According to ML-r2SCAN, PaAlBr4Cl3F [P1] has a static permittivity of 5.56.

At the ML-r²SCAN+U and HSE06 level, SnO (tin monoxide) [P6_3mc] shows a static permittivity of 9.7.

At the ML-r2SCAN level, Y2Si2O5(OH)2·H2O [Fdd2] shows a static permittivity of 8.9.

At the ML-r²SCAN0 level, ZrCa2O4 [Pnma] shows a static permittivity of 10.2.

According to ML-r²SCAN0, PaTiO4 [P2/c] has a static permittivity of 26.3.

According to ML-r²SCAN and r²SCAN+rVV10, BiBa2NaTe [P4/nmm] has a static permittivity of 15.3.

At the ML-r²SCAN+U and HSE06 level, H2Si2C2O [P-3m1] shows a static permittivity of 5.79.

At the ML-r²SCAN and r²SCAN+rVV10 level, Bi2Sr3Ra3N2 [Pbcn] shows a static permittivity of 28.6.